Surrogate-model predictions

We ran estimated r2SCAN+rVV10 on Fm-3m Th(100) on Cmcm MgTi2O5(110) (remark: this method failed a lab check: work of separation) and found that its work of separation is 1.71 J/m².
When ScAl3 (100)/orthorhombic BaTiO3 (100) is calculated with estimated r2SCAN+rVV10 (remark: this method failed a lab check: work of separation), the work of separation is 2.39 J/m².
We ran estimated r2SCAN+rVV10 on Pbam Y4C5(010) on P42/mnm ZnF2(100) (remark: this method failed a lab check: work of separation) and found that its work of separation is 2.42 J/m².
We ran estimated r2SCAN+rVV10 on Ta2C (10-10)/Cu (110) and found that its work of separation is 3.93 J/m².
We ran estimated r2SCAN+rVV10 on P-31c Ti3O(0001) on Fm-3m Li2O(111) (remark: this method failed a lab check: work of separation) and found that its work of separation is 1.06 J/m².
We ran estimated r2SCAN+rVV10 on CdO (100)/KBr (100) and found that its work of separation is 0.35 J/m².
When NbPd3 (001)/Pd3Sn (100) is calculated with estimated r2SCAN+rVV10, the work of separation is 5.36 J/m².
We ran estimated r2SCAN+rVV10 on monoclinic MoO2 (10-1)/MoN (10-11) and found that its work of separation is 2.82 J/m².